Surrogate-model predictions

At the ML-predicted r2SCAN level, Ba migration by the vacancy mechanism in Nb in Im-3m (bcc, on Nb's site, paired with a vacancy of Nb) shows a migration barrier of 1.47 eV.
At the ML-r2SCAN level, interstitial Te (Te_i) diffusion in wurtzite aluminum nitride (+2 charge state) shows a migration barrier of 1.59 eV.
According to surrogate HSE06, a Mn substitutional on Ti adjacent to a Mn substitutional on Ti in tetragonal strontium titanate in I4/mcm, tetragonal has a binding energy Eb for neutral pair from neutral constituents (> 0 is attractive) of 0.24 eV.
According to estimated HSE06, Na in an interstitial position adjacent to a P substitutional on Si in 3C-silicon carbide has a binding energy Eb for neutral pair from neutral constituents (> 0 is attractive) of -0.54 eV.
At the ML-estimated r2SCAN level, interstitial Br (Br_i) diffusion in hexagonal lanthanum oxide (-1 charge state) shows a migration barrier of 0.92 eV.
According to surrogate HSE06, Ga on Zr's site next to Si on Zr's site in HfZrO4 in Pc (an ordered alloy) (remark: shallow levels aren't counted) has a (−1/−3) transition level above the valence band of 5.19 eV.
At the ML-estimated HSE06 level, Ba on Zr's site next to interstitial F in monoclinic ZrO2 in P21/c shows a binding energy Eb for Ba_Zr^-2 + F_i^-1 -> (Ba_Zr-F_i)^-3 (> 0 is attractive) of 0.47 eV.
According to ML-HSE06, As on C's site next to interstitial vanadium (V, which isn't a vacancy) in C in Fd-3m has a binding energy Eb for neutral pair from neutral constituents (> 0 is attractive) of 3.29 eV.